Estimates for ideal, clean interfaces

Crystal, Functional, Remark, Work of separation [J/m²]
SrBi2Ta2O9(100) [Cmc21]/PdS2(001) [Pbca], ML-predicted r2SCAN+rVV10, -, 0.42
Pb(001) on Ta2O5(100) (B-type pentoxide structure), ML-predicted r2SCAN+rVV10, this method failed a lab check: a work of adhesion's change between two substrates, 0.43
YSe(100) [Fm-3m]/Mo2B(101) [I4/mcm], ML-predicted r2SCAN+rVV10, -, 2.02
V3Si(100) [Pm-3n]/RuSi(100) [P213], ML-predicted r2SCAN+rVV10, this method failed a lab check: work of separation, 5.13
Pm-3m YAg(100) on C2/c Cu6Sn5(001), ML-predicted r2SCAN+rVV10, -, 2.85
Y(0001) on top of TiAl-terminated Ti3AlC(001) (antiperovskite structure), ML-predicted r2SCAN+rVV10, "this method has passed no lab check, and failed one on pairs that react", 2.49
I4/mcm Hf2Si(101) on Fm-3m Pb(100), ML-predicted r2SCAN+rVV10, -, 1.97
Sr(10-10) [P63/mmc]/Ba2ZnBi2(010) [Ibam], ML-predicted r2SCAN+rVV10, this method failed a lab check: work of separation, 0.61